Estimated by a model fitted to DFT

{"compound": "P6/mmm VB2(10-12) on Cmcm HfGe2(010)", "method": "ML-r²SCAN+rVV10", "ideal work of separation (W_sep) [J m-2]": 3.4}